CaAg/Ge(100) contact by ML-r2SCAN -> interfacial energy γ -0.5 J m-2
trigonal Ca5SrN4 [P-3m1] by ML-r2SCAN -> static ε_r 21